{"compound": "junction between Al0.125Ga0.875As0.75Sb0.25 and Hg0.375Mg0.625S0.4375Se0.5625 on GaAs(001)", "method": "ML-HSE06 + spin-orbit coupling", "remark": "this method failed a lab check", "valence-band edge of Al0.125Ga0.875As0.75Sb0.25 above that of Hg0.375Mg0.625S0.4375Se0.5625 [eV]": 1.42}
{"compound": "Bi2O2(TeO3)", "space_group": "Pc", "method": "ML-DFT-r2SCAN", "shear modulus μ [GPa]": 25.9}
{"compound": "La8TiCd2Cu7O23", "space_group": "#2", "method": "ML-DFT-r2SCAN", "remark": "without LO-TO splitting", "top zone-centre optical mode [1/cm]": 664}
{"compound": "Co3In8", "space_group": "C2/m", "method": "ML-DFT-r2SCAN", "plasma energy [eV]": 2.34}
{"compound": "LaOS (111)/silver thiophosphate (010) interface", "method": "ML-r²SCAN+rVV10", "remark": "this method failed a lab check", "interface separation energy [J/m²]": 0.63}
{"compound": "melt-quenched amorphous Se45Ti38Te17", "method": "ML-r²SCAN+rVV10", "remark": "a learned potential made the glass", "density ρ [g/cm3]": 4.75}
{"compound": "Y2SbAsSe4O2", "space_group": "#14", "method": "ML-rev-vdW-DF2", "E_f [eV per atom]": -1.66}
{"compound": "silicon", "space_group": "#8", "system": "substitutional aluminum atom", "method": "ML-DD-RSH-CAM", "remark": "further charges may be stable", "ε(-/0) − Ev [eV]": 0.03}
{"compound": "Bi12Te2Mo3SO36", "space_group": "#1", "method": "ML-DFT-r2SCAN", "static εr": 37.0}
{"compound": "c-BN (110) covered by zirconium monosilicide", "method": "ML-DFT-r2SCAN", "specific interface energy γi [J/m²]": 3.00}
{"compound": "LaTiO3Br", "space_group": "#12", "method": "ML-DFT-r2SCAN", "average electron effective mass [m0]": 9.0}
{"compound": "SrGd2Se6", "space_group": "Immm", "method": "ML-DFT-r2SCAN", "E_f [eV per atom]": -1.71}
{"compound": "Y2MgPd2", "space_group": "#15", "method": "ML-DFT-r2SCAN", "plasma energy [eV]": 2.99}
{"compound": "junction between Ga0.0625Al0.9375N and Al0.625In0.375N on Mg0.3125Zn0.6875O(10−10)", "method": "ML-HSE06 + spin-orbit coupling", "remark": "this method failed a lab check", "conduction-band edge of In0.375Al0.625N above that of Al0.9375Ga0.0625N [eV]": -1.32}
{"compound": "amorphous Ge0.6Sc0.4O1.8 on monolayer WSe2", "method": "ML-r²SCAN with hybrid band edges", "remark": "a learned potential made the glass; this method failed a lab check", "CBO (Ge0.6Sc0.4O1.8 relative to WSe2) [eV]": 0.49}
{"compound": "(2 2 1) W3La surface", "space_group": "#225", "method": "ML-DFT-r2SCAN", "E_surf [J/m²]": 1.07}
{"compound": "ordered SnTe0.8S0.2", "space_group": "#139", "system": "neutral tellurium-site vacancy, Te-rich", "method": "ML-r²SCAN+rVV10", "formation energy [eV]": 1.89}
{"compound": "rhenium (0001)/corundum-type indium oxide (01−12)", "method": "ML-r²SCAN+rVV10", "remark": "this method failed a lab check", "work of interfacial separation per unit area [J/m²]": 2.34}
{"compound": "Pd3V on amorphous ZrO2", "method": "ML-DFT-r2SCAN", "remark": "a learned potential made the glass", "ideal work of separation with unrelaxed surfaces [J/m²]": 1.73}
{"compound": "NaRu2O6", "space_group": "#162", "system": "sodium hopping between interstitial positions, ion charge: 2, path: the easiest", "method": "ML-r²SCAN on a learned potential's paths", "diffusion energy barrier [eV]": 0.47}
{"compound": "iron diarsenide (101) with a LaPt2 (111) overlayer", "method": "ML-r²SCAN+rVV10 with HSE06 band edges", "remark": "this method failed a lab check", "φBn [eV]": 0.78}
{"compound": "junction between lanthanum lutetium oxide and potassium niobate on KNbO3(001)", "method": "an ML model of a dielectric-dependent hybrid + spin-orbit coupling", "remark": "this method failed a lab check", "conduction-band edge of KNbO3 above that of LaLuO3 [eV]": -3.97}
{"compound": "I-42d CuAlS2(110) on F-43m InP(110), fit 2", "method": "ML-r²SCAN+rVV10 with HSE06 band edges", "valence-band edge of CuAlS2 above that of InP [eV]": -0.30}
{"compound": "RhPdPt2", "space_group": "#123", "method": "ML-DFT-r2SCAN", "E_f [eV per atom]": -0.02}